Q: What does ML-r2SCAN give for Ba3SiSe5 [I4/mcm]?
A: The enthalpy of formation is -1.86 eV atom⁻¹.

Task: estimate the ML-r2SCAN+rVV10 with HSE06 band edges result for Au<sub>Hg</sub> in HgSe [P3<sub>2</sub>21] (remark: further charges may be stable).
Answer: (+/0) charge transition level above the VBM 0.39 eV

Q: What does ML-r2SCAN+rVV10 with HSE06 band edges give for monoclinic LaTaO<sub>4</sub>(001) on top of cubic Si(111)?
A: The VBO (film relative to the substrate) is -3.58 eV.

Q: What does ML-r2SCAN+rVV10 with HSE06 band edges give for monolayer BiOI on ZrSiTe (remark: this method failed a lab check)?
A: The n-type Schottky barrier height is 0.10 eV.

Task: estimate the ML-r2SCAN+rVV10 result for non-crystalline Te<sub>0.84</sub>B<sub>0.16</sub>O<sub>1.92</sub> (remark: a learned potential made the glass).
Answer: mass density ρ<sub>m</sub> 5.29 g/cm^3

Task: estimate the ML-r2SCAN+D3 result for amorphous As48Ge10Te34Se8 (remark: a learned potential made the glass).
Answer: formation energy E<sub>f</sub> 0.09 eV atom⁻¹

Task: estimate the ML-r2SCAN result for the (111) surface of Hf2FeGe [Fm-3m].
Answer: E<sub>surf</sub> 1.60 J/m²

Q: What does an ML model of a dielectric-dependent hybrid+SOC give for a β-Al<sub>1.25</sub>In<sub>0.5</sub>Ga<sub>0.25</sub>O<sub>3</sub>/β-In<sub>2</sub>O<sub>3</sub> heterostructure, (010) orientation, at the in-plane lattice constant of β-Al<sub>0.25</sub>Ga<sub>1.75</sub>O<sub>3</sub> (remark: this method failed a lab check)?
A: The VBO (first layer relative to the second layer) is -0.31 eV.

Task: estimate the ML-r2SCAN result for V<sub>Pd</sub>[0] in Pd<sub>2</sub>AuF<sub>8</sub> [P3<sub>1</sub>] (Pd-rich limit).
Answer: ΔE<sub>f</sub> 3.59 eV

Task: estimate the ML-r2SCAN+rVV10 with HSE06 band edges result for the cubic YSe(100)/cubic BeTe(100) interface, coincidence cell 2 (remark: this method failed a lab check).
Answer: n-type Schottky barrier height 1.04 eV

Task: estimate the ML-r2SCAN result for Zn<sub>2</sub>PdAu<sub>2</sub>O<sub>2</sub> [P-62m].
Answer: resistivity ρ at 300 K 18.3 micro-ohm cm

Q: What does ML-r2SCAN give for crystalline Zn3Ta on amorphous ZrO2 (remark: a learned potential made the glass; this method failed a lab check)?
A: The effective metal work function is 3.79 eV.